Machine-learning estimates, not calculations

Compound  System  Theory  Pairing energy (positive means attraction) for As_Hf^{-1} + Nb_Hf^{0} -> (As_Hf–Nb_Hf)^{-1} [eV]
baddeleyite-type HfO2  As at the Hf position paired with Nb at the Hf position  surrogate DFT-HSE06  0.14